- trigonal MgZn2P2 [P-3m1]: ML-HSE06, on the structure from r²SCAN+rVV10 electronic permittivity in HSE06 10.1
- Rb2TaAsSe6 [Cmc21]: ML-DFT-HSE06 estimated band gap 1.48 eV
- amorphous SiO2/Be3Al interface: ML-DFT-r2SCAN (remark: a learned potential made the glass; this method failed a lab check) effective work function 3.83 eV
- amorphous ZrO2/largely disordered Mg3Nb interface, with 4.5 O/nm² at the interface: ML-DFT-r2SCAN (remark: a learned potential made the glass; this method failed a lab check) effective work function 3.46 eV
- cubic Al [Fm-3m], dilute solid solution of gallium: ML-DFT-r2SCAN heat of solution from its element 0.30 eV
- monoclinic Ag6CuF8 [C2/m]: ML-DFT-r2SCAN mean electron effective mass 0.56 m_e
- In2TiS5 [Pnma]: ML-TASK estimated band gap 1.46 eV
- Cs4HgGa12Sb6P4 [R-3], (0001) surface: ML-r²SCAN+rVV10 surface energy 0.54 J/m2
- Ga4TiO8 [P-1]: ML-DFT-HSE06 estimated band gap 4.34 eV
- Fm-3m SrS(100)/Cc Cu2SiSe3(010) junction: ML-r²SCAN+rVV10 (remark: this method failed a lab check) work of separation 0.50 J/m²
- In0.5Ga0.5As/In0.625Al0.375As0.75P0.25 on InP(001): ML-HSE06+SOC (remark: this method failed a lab check) hole barrier from the first layer into the second 0.28 eV
- P-6m2 MoC(10-11)/Pbcn W2C(101) junction: ML-r²SCAN+rVV10 (remark: this method failed a lab check) work of separation 5.50 J/m²